Approximate values: calculated results with some random noise added.

The approximate r2SCAN+rVV10 with HSE06 band edges functional places the CBO (CrBr3 − WS2) for rhombohedral CrBr3(0001) on a hexagonal WS2(0001) substrate at -0.91 eV.
The approximate r2SCAN+rVV10 with HSE06 band edges functional places the CBO (Te − ZnGeAs2) for trigonal Te(10-10) on a tetragonal ZnGeAs2(100) substrate at about -0.59 eV.
With exchange and correlation described by approximate r2SCAN+rVV10 with HSE06 band edges, the CBO (LaLuO3 − MgAl2O4) for orthorhombic LaLuO3(100) on a cubic MgAl2O4(110) substrate is about 0.25 eV.
For a system consisting of cubic C(111) on a monoclinic PrNbO4(010) substrate (remark: 4f levels left out), the approximate r2SCAN+rVV10 with HSE06 band edges CBO (C − PrNbO4) is 3.0 eV.
Note on cubic Ag2MoO4(111) on a rhombohedral NaLuS2(0001) substrate: CBO (Ag2MoO4 − NaLuS2) with approximate r2SCAN+rVV10 with HSE06 band edges is about -0.59 eV.
The table lists the approximate r2SCAN+rVV10 with HSE06 band edges CBO (BaTiO3 − BaAu2O4) for rhombohedral BaTiO3(11-20) on a tetragonal BaAu2O4(110) substrate as about 0.53 eV.
According to approximate r2SCAN+rVV10 with HSE06 band edges, the CBO (Ge2Sb2Te5 − AlSb) for trigonal Ge2Sb2Te5(0001) on a cubic AlSb(111)B substrate equals -1.75 eV.
We consider cubic CaS(100) on a cubic Rb2SnCl6(110) substrate, for which the approximate r2SCAN+rVV10 with HSE06 band edges CBO (CaS − Rb2SnCl6) is about 2.56 eV.
Density functional theory with approximate r2SCAN+rVV10 with HSE06 band edges puts the CBO (SnO2 − CdTe) for P42/mnm SnO2(100) on F-43m CdTe(110) at about -0.7 eV.
According to approximate r2SCAN+rVV10 with HSE06 band edges, the CBO (LaGaO3 − La2O3) for orthorhombic LaGaO3(100) on a cubic La2O3(110) substrate equals -0.1 eV.
System: Fm-3m YN(100) on Fdd2 Ag2O3(010); functional: approximate r2SCAN+rVV10 with HSE06 band edges; CBO (YN − Ag2O3): 0.5 eV.
Evaluating the CBO (SrN2O6 − Ba4Sb2O) for Pa-3 SrN2O6(100) on I4/mmm Ba4Sb2O(001) with approximate r2SCAN+rVV10 with HSE06 band edges gives about 0.03 eV.
[approximate r2SCAN+rVV10 with HSE06 band edges] The CBO (Bi2O2Se − CaF2) for tetragonal Bi2O2Se(101) on a cubic CaF2(111) substrate is about -3.80 eV.
The CBO (ZnAs − BiFeO3) obtained with approximate r2SCAN+rVV10 with HSE06 band edges for Pbca ZnAs(010) on R3c BiFeO3(11-20) is -0.03 eV.
With exchange and correlation described by approximate r2SCAN+rVV10 with HSE06 band edges, the CBO (HfO2 − SiB3) for cubic HfO2(110) on an orthorhombic SiB3(010) substrate is 0.47 eV.
